{"formula": "CoOF", "sg": "Imma", "xc": "ML-r2SCAN+U", "Debye temperature from the mean phonon frequency [K]": 647}
{"formula": "cubic SnCo8S8", "sg": "No. 225", "xc": "ML-r2SCAN meta-GGA", "Debye temperature from the mean phonon frequency [K]": 507}
{"formula": "Mg4Hg2Te3Se2S", "sg": "P4/mmm", "xc": "ML-r2SCAN+rVV10", "Debye temperature from the mean phonon frequency [K]": 275}
{"formula": "orthorhombic AlMgON", "sg": "No. 29", "xc": "ML-r2SCAN meta-GGA", "Debye temperature from the mean phonon frequency [K]": 897}
{"formula": "orthorhombic Mn3BaS4", "sg": "No. 72", "xc": "ML-r2SCAN+rVV10", "Debye temperature from the mean phonon frequency [K]": 350}
{"formula": "monoclinic C7H3AgN2O2S", "sg": "No. 14", "xc": "ML-r2SCAN meta-GGA", "Debye temperature from the mean phonon frequency [K]": 1685}
{"formula": "cubic Te3Sb4O12", "sg": "No. 220", "xc": "ML-r2SCAN meta-GGA", "Debye temperature from the mean phonon frequency [K]": 602}
{"formula": "hexagonal SnTcHf", "sg": "No. 186", "xc": "ML-r2SCAN meta-GGA", "Debye temperature from the mean phonon frequency [K]": 276}
{"formula": "monoclinic InAgP2O7", "sg": "No. 4", "xc": "ML-r2SCAN meta-GGA", "Debye temperature from the mean phonon frequency [K]": 894}
{"formula": "CaZr(SO4)3", "sg": "R3c", "xc": "ML-r2SCAN meta-GGA", "Debye temperature from the mean phonon frequency [K]": 963}
{"formula": "Sc6MnSn2S14", "sg": "P3", "xc": "ML-r2SCAN meta-GGA", "Debye temperature from the mean phonon frequency [K]": 410}
{"formula": "orthorhombic HfY2O5", "sg": "No. 62", "xc": "ML-r2SCAN meta-GGA", "Debye temperature from the mean phonon frequency [K]": 641}
{"formula": "orthorhombic LaO3Br", "sg": "No. 19", "xc": "ML-r2SCAN+rVV10", "Debye temperature from the mean phonon frequency [K]": 566}
{"formula": "Mg2PHO3F2", "sg": "P63/mmc", "xc": "ML-r2SCAN+U", "Debye temperature from the mean phonon frequency [K]": 1053}
{"formula": "Y2Ti2O5S2", "sg": "I4/mmm", "xc": "ML-r2SCAN+rVV10", "Debye temperature from the mean phonon frequency [K]": 619}
{"formula": "Sr3As2O6", "sg": "P-1", "xc": "ML-r2SCAN meta-GGA", "Debye temperature from the mean phonon frequency [K]": 562}